Estimates for ideal, clean interfaces

We ran ML-r2SCAN+rVV10 on Pm-3m TbMg(100) on R-3m B6O(10-11) (remark: this method failed a lab check: work of separation) and found that its separation work is 3.84 J m-2.
When Co(100) [Fm-3m] on top of Ag2ZnSiO4(010) [Pc] is calculated with ML-r2SCAN+rVV10 (remark: this method failed a lab check: work of separation), the separation work is 1.75 J m-2.
We ran ML-r2SCAN+rVV10 on Sr(111) bonded to NaF(110) (remark: this method failed a lab check: a work of adhesion's change between two substrates) and found that its ideal work of separation (W_sep) is 0.56 J m-2.
We ran ML-r2SCAN+rVV10 on P2/c MgWO4(110) on P42/mnm RuIn3(101) and found that its separation work is 0.95 J m-2.
When V3Ge(100) [Pm-3n] on top of Pt3Ge(101) [I4/mcm] is calculated with ML-r2SCAN+rVV10, the separation work is 4.25 J m-2.
When Ag2F(10-10) [P-3m1] on top of MnPt(001) [P4/mmm] is calculated with ML-r2SCAN+rVV10, the separation work is 2.69 J m-2.
We ran ML-r2SCAN+rVV10 on Pd7Se4(010) [P21212] on top of Pt(100) [Fm-3m] and found that its separation work is 2.76 J m-2.
When Ba3SnO(110) [Pm-3m] on top of AlInP2(112) [P-4m2] [zincblende (110)] is calculated with ML-r2SCAN+rVV10 (remark: this method failed a lab check: work of separation), the separation work is 1.17 J m-2.